ML-HSE06 with spin–orbit coupling predicts that the ZnTe/AlAsSb (81.25% Sb) heterojunction grown on GaSb(001) (remark: this method failed a lab check) has a conduction band lineup (AlAs0.1875Sb0.8125 measured from ZnTe) of -0.17 eV.
ML-r2SCAN gives a pair of Sc_Co and Co_Sc antisite defects in Sc12MgCo5 intermetallic (Immm) (charge: 0) a formation energy of a close antisite pair of 1.86 eV.
ML-r2SCAN+U predicts that the aluminum cobalt fluoride AlCoF5 (C2/c) (remark: without LO-TO splitting) has a highest phonon wavenumber at q = 0 (without LO–TO splitting) of 690 cm-1.
an ML model of a dielectric-dependent hybrid with spin–orbit coupling predicts that the PbSnO3/Ba0.5Sr0.5ZrO3 heterojunction grown on SrTiO3(001) (remark: this method failed a lab check) has a valence band lineup (PbSnO3 measured from Ba0.5Sr0.5ZrO3) of 0.90 eV.
ML-LDA gives Li2BaBi2O2N2 (P42/m) an enthalpy of formation of -1.16 eV/atom.
ML-r2SCAN gives the (010) surface of RuPO (P21/c) (from the bulk band edges) an ionization energy of 5.33 eV.
ML-r2SCAN+rVV10 gives non-crystalline Al15.4Si10.8Ti7.5Zr2.2O64.1 (remark: a learned potential made the glass) an energy of formation ΔE_f of -3.16 eV/atom.
ML-r2SCAN gives the Ta(W) alloy at 550 K a grain boundary segregation free energy of -0.14 eV.
ML-r2SCAN+rVV10 predicts that the (211) surface plane of rubidium strontium cadmium iodide Rb2SrCdI6 (I4/m) has an E_surf of 0.24 J m⁻².
ML-r2SCAN gives a LuTi electrode on a-HfSiO4 (remark: a learned potential made the glass) an unrelaxed W_ad of 3.19 J m⁻².
ML-r2SCAN+D3 predicts that non-crystalline arsenic-antimony-selenium-sulfur (6 at.% As, 9 at.% Sb, 63 at.% Se and 22 at.% S) (remark: a learned potential made the glass) has a per-atom formation energy of 0.03 eV/atom.
ML-r2SCAN gives the cesium lithium manganese selenide Cs2LiMn5Se6 (P-4m2) a shear modulus of elasticity of 17.7 GPa.
ML-HSE06 with spin–orbit coupling gives the InGaSb (37.5% In)/In0.25Al0.75As0.8125Sb0.1875 heterojunction grown on GaSb(001) (remark: this method failed a lab check) a valence band lineup (In0.375Ga0.625Sb measured from In0.25Al0.75As0.8125Sb0.1875) of 0.72 eV.
ML-r2SCAN predicts that crystalline NiMo on amorphous HfSiO4 (remark: a learned potential made the glass; this method failed a lab check) has a WF_eff of 4.44 eV.
ML-r2SCAN predicts that the (110) surface plane of hafnium gallium nitride Hf3Ga2N (P4132) has a work function φ of 3.94 eV.
ML-r2SCAN gives the zirconium tin oxide Zr6Sn6O (Fd-3m) a shear modulus of elasticity of 53 GPa.